Crystal	Symmetry	System	Method	Remark	Result
a-La2O3-CaO-PbO (32.5 mol% La2O3 and 25.2 mol% PbO, balance CaO)	-	-	ML-r²SCAN+rVV10	a learned potential made the glass	tensile modulus 60 GPa
PuSrCs2O4	P2/m, #10	Sr vacancy hopping, ion charge: 2, path: the easiest	ML-r²SCAN on a learned potential's paths	-	diffusion barrier 1.77 eV